Estimates, from a fitted model

# ML-estimated thermal conductivity [W m⁻¹ K⁻¹]; ML-estimated formation enthalpy [eV per atom]; ML-estimated volume per atom [Å³ per atom]; ML-estimated Vickers hardness [GPa]; ML-estimated bulk modulus [GPa]
Ag1 Se2 Tl3 0.346, -0.32, 27, 0.51, 28.8
Ag2 Se4 Sn1 Sr1 0.494, -0.78, 27, 1.3, 36.7
Bi1 Ca1 F1 Mg1 O3 1.78, -2.66, 14.2, 4.9, 76
Au1 F1 Na1 O4 P1 2.26, -1.84, 13.7, 3.5, 39.5
Gd4 O4 S4 Ti1 (C2/m) 1.58, -3.00, 17.9, 5.2, 96
Sr2CoC2O7 (P-421m) 1.84, -2.29, 12.7, 4.0, 80
Ge3 O12 Y4 (I-43d) 5.0, -3.09, 13.5, 8, 133
Dy4 O20 Rb2 Ru3 Se5 1.82, -1.98, 15.2, 5.4, 58
CoBi0.5Sb0.5S 3.54, -0.39, 17.6, 7.7, 109
Cs1 In5 Pt2 S20 Ta4 1.32, -0.90, 23, 2.5, 35.3
K9BiTe6 0.65, -1.03, 40, 0.70, 15.9
RbMn2Se2 (I4/mmm) 1.63, -1.00, 26, 1.5, 26.3
Sc1 Sn1 Te1 14.4, -0.94, 25, 2.9, 59
NaGaCl4 1.10, -1.65, 27, 0.71, 12.9
NbCoGe 7.4, -0.50, 14.1, 9, 204
ZrPtSn 9.6, -1.11, 21, 7.6, 142
As1 Sb1 Sn1 Zn1 (I-42d) 2.81, -0.17, 28, 3.6, 59
Al2 Ge1 O5 8.5, -2.93, 10.7, 11, 155
Cl2 Mg1 O6 (P21) 2.39, -0.69, 14.2, 2.0, 20.8
Cd2I2O 0.91, -0.94, 28, 1.1, 25.8
BeAl1.96Cr0.04O4 25.2, -3.40, 8.2, 18, 239
Hf5 Sb3 Zn1 9.6, -0.67, 21, 5.5, 122
ZnPt2O5 9.5, -0.88, 11.4, 9, 166
CuCo0.2Sn1.8S4 1.28, -0.50, 21, 2.7, 63
Ag1 Ge1 Ho3 S7 0.95, -1.61, 21, 4.6, 73
B3 Li1 Sr1 Te6 1.33, -0.40, 27, 2.3, 21.5
CaPt 92, -0.86, 21, 2.4, 85
O4PSc0.01Y0.99 (I41/amd) 10.4, -3.42, 11.9, 8, 146
CuSbS 2.63, -0.22, 22, 2.8, 63
Mn0.5Ni0.5Sb2S4 1.13, -0.43, 22, 1.5, 36.2
Ca1 Fe1 Hf2 O9 Tb2 1.81, -3.44, 12.5, 10, 162
CuMn4Se2 3.33, -0.39, 16.8, 3.1, 63